Machine-learning estimates for real and hypothetical materials.

[ML-r2SCAN] In in the Cu matrix (T = 450 K): free energy of segregation to grain boundaries = -0.57 eV
[ML-r2SCAN+rVV10] MnSrBaTe₃ (P-1): bulk modulus = 31.0 GPa
[ML-r2SCAN+U] CrAuF₇ (P1): electron effective mass = 7.4 electron masses
[ML-r2SCAN+rVV10 and HSE06] C₁₂H₇BrCl₂O₃S (Cmm2): electronic permittivity = 2.94